Surrogate-model predictions

We ran estimated r2SCAN+rVV10 on a film of Pt(001) on S-ended Ti$_2$SC(0001) (211 MAX structure) (remark: this method has passed no lab check, and failed one on pairs that react) and found that its ideal work of separation is 2.31 J/m2.
When a film of P6$_3$/mmc MnSb(10$\bar{1}$0) on Fd$\bar{3}$m Bi$_2$Ir$_2$O$_7$(110) is calculated with estimated r2SCAN+rVV10, the ideal work of separation is 2.04 J/m2.
When a film of Pm$\bar{3}$m MgAg(100) on P$\bar{3}$m1 HfS$_2$(0001) is calculated with estimated r2SCAN+rVV10 (remark: this method failed a lab check: work of separation), the ideal work of separation is 1.14 J/m2.
We ran estimated r2SCAN+rVV10 on a film of I4/mcm Pt$_3$Ge(112) on P6$_3$/mmc V$_2$GaC(0001) and found that its ideal work of separation is 4.99 J/m2.
We ran estimated r2SCAN+rVV10 on a film of Na(110) on TiC(110) (rock salt structure) (remark: this method has passed no lab check, and failed one on pairs that react) and found that its ideal work of separation is 1.48 J/m2.
When Cmcm NiB(010) on I4/mcm Zr2Si(001) is calculated with estimated r2SCAN+rVV10, the ideal work of separation is 4.24 J/m2.
We ran estimated r2SCAN+rVV10 on I41/amd YSi2(001) on Fm-3m CaS(100) (remark: this method failed a lab check: work of separation) and found that its ideal work of separation is 0.7 J/m2.
When Pnma Ru2Si(010) on Cmcm TiSi2(021) is calculated with estimated r2SCAN+rVV10, the ideal work of separation is 3.94 J/m2.
We ran estimated r2SCAN+rVV10 on a film of I4/mmm Pt$_2$Si(100) on Pm$\bar{3}$m ThRh$_3$(100) and found that its ideal work of separation is 3.95 J/m2.
We ran estimated r2SCAN+rVV10 on Pnma Cr3C(001) on Fm-3m Rh(100) and found that its ideal work of separation is 6.02 J/m2.
When Fm-3m CoSi2(110) on Pnma LaGaO3(001) is calculated with estimated r2SCAN+rVV10 (remark: this method failed a lab check: work of separation), the ideal work of separation is 1.83 J/m2.
We ran estimated r2SCAN+rVV10 on a film of Fm$\bar{3}$m Co$_2$MnGa(110) on Pnma Pt$_2$Ge$_3$(001) and found that its ideal work of separation is 2.76 J/m2.